Machine-learning estimates, not calculations

PdGa(110) (P213)/C(110) (Fd-3m) stack by ML-estimated r²SCAN+rVV10 (remark: this method failed a lab check: work of separation) => separation work 3 J/m^2
Cr3Si(110) (Pm-3n)/MoO2(10-1) (P21/c) stack by ML-estimated r²SCAN+rVV10 => separation work 3.31 J/m^2
Ti6O(0001) (P-31c)/TaRu(101) (P4/mmm) stack by ML-estimated r²SCAN+rVV10 => separation work 4.65 J/m^2
Ag(111) (Fm-3m)/PrMg2(111) (Fd-3m) stack by ML-estimated r²SCAN+rVV10 => separation work 1.83 J/m^2
HoTe(100) (Fm-3m)/Ga2AsP(100) (P-4m2) [zincblende (110)] stack by ML-estimated r²SCAN+rVV10 (remark: this method failed a lab check: work of separation) => separation work 0.92 J/m^2
P63/mmc Mo2GaC(0001) on I-42m Cu2ZnGeSe4(001) by ML-estimated r²SCAN+rVV10 (remark: this method failed a lab check: work of separation) => separation work 2.71 J/m^2
V2C(010) (Pbcn)/MgAl2Se4(0001) (R-3m) stack by ML-estimated r²SCAN+rVV10 (remark: this method failed a lab check: work of separation) => separation work 1.03 J/m^2
Cu3Sn(100) (Pmmn)/PtCoO2(0001) (R-3m) stack by ML-estimated r²SCAN+rVV10 => separation work 4.98 J/m^2
P-3m1 ZrS2(0001) on F-43m BN(110) by ML-estimated r²SCAN+rVV10 => separation work 0.3 J/m^2
Mo3Ge(100) (Pm-3n)/Zr3GeO8(001) (I-42m) stack by ML-estimated r²SCAN+rVV10 (remark: this method failed a lab check: work of separation) => separation work 2.43 J/m^2
BaTiO3(100) (P4mm)/TlSbTe2(10-14) (R-3m) stack by ML-estimated r²SCAN+rVV10 => separation work 0.53 J/m^2
Bi4Se3(0001) (R-3m)/Ag(110) (Fm-3m) stack by ML-estimated r²SCAN+rVV10 => separation work 0.92 J/m^2
HfH2(101) (I4/mmm)/Ta5Si3(101) (I4/mcm) stack by ML-estimated r²SCAN+rVV10 => separation work 3.02 J/m^2
YSi2(001) (I41/amd)/BaNbO3(100) (Pm-3m) stack by ML-estimated r²SCAN+rVV10 => separation work 2.14 J/m^2
R-3m RbTbS2(10-11) on R-3m RbLuSe2(10-11) by ML-estimated r²SCAN+rVV10 => separation work 0.65 J/m^2
Fm-3m YH2(111) on P63/mmc Er(10-11) by ML-estimated r²SCAN+rVV10 => separation work 1.88 J/m^2